- Pt2La5Li5S14 (space group F-43m): ML-r2SCAN meta-GGA max. longitudinal piezo voltage constant g 39 mV m/N
- Fe10ZrIn (space group Pmmm): ML-r2SCAN meta-GGA ω_p,min 3.5 eV
- Fe3Zn3O2F10 (space group P2_1/m): ML-r2SCAN+U logarithmic volume derivative of the magnetic moment 0.1
- C14H28CoN2O16As4 (space group P-1): ML-r2SCAN+rVV10 electron DOS effective mass 8 mₑ
- Pt6PdMg2SrB2 (space group R-3m): ML-r2SCAN meta-GGA cohesive energy per atom 5.4 eV per atom
- AgScMo2O8 (space group P-3m1): ML-r2SCAN + spin-orbit coupling spin-splitting coefficient α for conduction electrons 0.000 eV Å
- Ba2AuPd3Sn4 (space group P-4m2): ML-r2SCAN meta-GGA R(550 nm) 61 %
- ThY2SiON4 (space group Cmc2_1): ML-PBEsol+U highest electromechanical coupling k² in the thickness-shear mode 4 %